Predictions of a model fitted to DFT for real and hypothetical materials (not calculations):

ML-r2SCAN, of the electrons alone, at long wavelengths run on Sr₃InN₃ (space group P6₃/m, No. 176) finished: n_max − n_min = 0.495